a-Sb₅₁Ge₂₂Si₂₇ | ML-r²SCAN+rVV10 (remark: a learned potential made the glass) | energy of formation from the elements: 0.18 eV per atom
Ni₂SiO₄ (Imma, no. 74) | ML-r²SCAN+U | hole mass: 2.46 m_0
Ti₄CuSnC₂ (titanium copper tin carbide) (P-6m2, no. 187), neutral Cu monovacancy (V_Cu), Cu-rich limit | ML-DFT-r2SCAN | formation enthalpy: 0.81 eV
Sr₃Ga₂O₆ (strontium gallium oxide) (R-3c, no. 167), (11-20)-oriented surface | ML-DFT-r2SCAN | valence band maximum below the vacuum level: 3.94 eV
Mg₅CBi₂ (Cmcm, no. 63), (201)-oriented surface | ML-DFT-r2SCAN | vacuum work function: 3.86 eV
InₓGa₁₋ₓAs (x = 0.625)/GaAs heterojunction (substrate: Al₀.₃₇₅Ga₀.₆₂₅As(001)) | ML-HSE06 with spin–orbit coupling (remark: this method failed a lab check) | conduction-band edge of GaAs above that of In₀.₆₂₅Ga₀.₃₇₅As: 0.47 eV
Zn0.25Mg0.75S0.4375Te0.5625/In0.0625Al0.5Ga0.4375Sb on GaP(001) | ML-HSE06 with spin–orbit coupling (remark: this method failed a lab check) | valence-band edge of Zn₀.₂₅Mg₀.₇₅S₀.₄₃₇₅Te₀.₅₆₂₅ above that of In₀.₀₆₂₅Al₀.₅Ga₀.₄₃₇₅Sb: -1.54 eV
Sc₂O bilayer | ML-r²SCAN+rVV10 (remark: this method failed a lab check) | reversible work of separation per unit interface area: 0.391 J/m^2
Co (Fm-3m, no. 225), dilute As impurity | ML-DFT-r2SCAN | heat of solution ΔH_sol from the pure element: 0.03 eV
IrO(NO₃)₂ (P2₁/m, no. 11) | ML-PBEsol, from the Fermi surface | average plasma frequency ω_p: 1.12 eV
Ca(111) coating on TiN(110) | ML-r²SCAN+rVV10 (remark: this method failed a lab check) | interfacial cleavage energy: 2.60 J/m^2
CsLiIn₄Hg₂Se₅ (C2/c, no. 15) | ML-DFT-HSE06 | high-frequency relative permittivity: 8.2
RbCu₂S₃ (rubidium copper sulfide) (Cmcm, no. 63) | ML-r²SCAN+D4 | bulk elastic modulus: 30.9 GPa
Ag₂ZnPbS₄ (silver zinc lead sulfide) (I-42m, no. 121), (103)-oriented surface | ML-r²SCAN+rVV10 | surface energy: 0.51 J/m^2
P2₁/c MoO₂(10-1)/Pm-3m ScPt(110) interface | ML-r²SCAN+rVV10 (remark: this method failed a lab check) | work of separation (WoS): 2.46 J/m^2
a-Ga₂₂Sb₂₁S₅₇ | an ML model of a learned potential | ρ: 3.87 g/cm3